These calculated values have been blurred a little, so none is exact

Task: estimate the approximate HSE result for the C self-interstitial neighboring the C self-interstitial in 4H-SiC.
Answer: association energy (positive if bound) for (C_{i}–C_{i})^{+1} from C_{i}^{0} + C_{i}^{+1} 4.75 eV

Q: What does approximate HSE give for a Ta-for-Hf substitution neighboring a Zr monovacancy in ordered Hf0.5Zr0.5O2 (Pc) (an ordered alloy) (remark: Ta_Hf–v_Zr can rearrange into a lower defect; v_Zr can rearrange into a lower defect)?
A: The association energy (positive if bound) for (Ta_{Hf}–V_{Zr})^{-3} from Ta_{Hf}^{+1} + V_{Zr}^{-4} is 0.73 eV.